Output of a DFT surrogate for known or invented materials (not calculations).

| Formula | Functional | Remark | n-type Schottky barrier height [eV] |
|---|---|---|---|
| V5Si3 on O-terminated diamond(111) | ML-r2SCAN with HSE06 band edges | this method failed a lab check | 3.1 |